Source of all values: a machine-learned model estimating the named method's output, not calculations or measurements. Some random noise has been added.

For reference, the ML-predicted r2SCAN segregation energy (energy change on moving the dopant from inside the semiconductor to its most stable interface site) for interstitial F where PdGa5 (relaxed from COD 1522867) meets Si(001) (remark: an idealized interface) is -1.57 eV.
The predicted solute segregation energy (energy with the dopant at its preferred interface site less that with it in the semiconductor) for a single N interstitial located at the Si(111)/TiN boundary (remark: an idealized interface), using ML-predicted r2SCAN, is about -2.7 eV.
When substitutional Te located at the Si(110)/Ir boundary (remark: an idealized interface) is treated with ML-predicted r2SCAN, the interface segregation energy (referenced to the dopant inside the semiconductor, negative if the best interface site attracts it) is about -1.3 eV.
The value we adopt for the ML-predicted r2SCAN bulk-to-interface transfer energy (dopant energy at the best interface site minus that in the semiconductor) of a substitutional As atom at the interface of SiGe(001) with an overlayer of amorphous Al0.9Mg0.1O1.45 (remark: an idealized interface; a learned potential made the glass) is about -0.8 eV.
In ML-predicted r2SCAN, the interface segregation energy associated with the W interstitial at the interface of SiGe(001) with an overlayer of Ag (remark: an idealized interface) is -0.7 eV.
The segregation energy (energy change on moving the dopant from inside the semiconductor to its most stable interface site) obtained with ML-predicted r2SCAN for the Zr_i defect in the interfacial region of CaGe/Si(001) (remark: an idealized interface) is -1.1 eV.
For the LaGe/Si(111) interface with one Ti atom in an interstitial position (remark: an idealized interface), the ML-predicted r2SCAN segregation energy (best interface site versus semiconductor bulk, negative values favour pile-up) is -1.1 eV.
In the ML-predicted r2SCAN description of Ru at an interstitial site at the junction of La and Si(111) (remark: an idealized interface), the interface segregation energy is -2.5 eV.
ML-predicted r2SCAN puts the interfacial segregation energy (energy at the preferred interface site, taking the semiconductor interior as zero) for an interface between Rh2Ge and Si(001) containing a single Sn atom replacing Si (remark: an idealized interface) at -0.9 eV.
ML-predicted r2SCAN | As at a site normally held by Ge at the interface that Ge(001) forms with amorphous Zr0.8Sc0.2O1.9 (remark: an idealized interface; a learned potential made the glass) | dopant segregation energy (best interface site relative to the semiconductor interior, negative if the interface is preferred) | -0.2 eV
When one Ti atom in an interstitial position located at the Si(001)/Ti3Sb boundary (remark: an idealized interface) is treated with ML-predicted r2SCAN, the best-site segregation energy is -1.9 eV.
